# Learned estimates of DFT results for known or invented materials (not simulated directly)

ML-r2SCAN+rVV10 run on hexagonal MoTe2 (0001) with a ZrMo2 (111) overlayer (remark: this method failed a lab check) finished: work of separation W_sep = 1.7 J/m^2
ML-r2SCAN+rVV10 run on rhombohedral Ga2O3 (01-12) with a NbAs2 (10-1) overlayer (remark: this method failed a lab check) finished: work of separation W_sep = 0.8 J/m^2
ML-r2SCAN+rVV10 run on Si (110) with a LaYO3 (100) overlayer, fit 4 (remark: this method failed a lab check) finished: work of separation W_sep = 1.9 J/m^2
ML-r2SCAN+rVV10 run on Cu2CdSnS4 (001) with a NiB (010) overlayer (remark: this method failed a lab check) finished: work of separation W_sep = 1.0 J/m^2
ML-r2SCAN+rVV10 run on B6O (01-12) with a NaYS2 (10-14) overlayer (remark: this method failed a lab check) finished: work of separation W_sep = 1.4 J/m^2
ML-r2SCAN+rVV10 run on Fm-3m ZrC(100) on Fm-3m NiO(100) (remark: this method failed a lab check) finished: work of separation W_sep = 2.0 J/m^2
ML-r2SCAN+rVV10 run on Pm-3n Mo3Si(111) on P6/mmm TaB2(10-11), fit 2 (remark: this method failed a lab check) finished: work of separation W_sep = 4.1 J/m^2
ML-r2SCAN+rVV10 run on TiIr3 (110) with a PtAl (110) overlayer, fit 3 (remark: this method failed a lab check) finished: work of separation W_sep = 4.8 J/m^2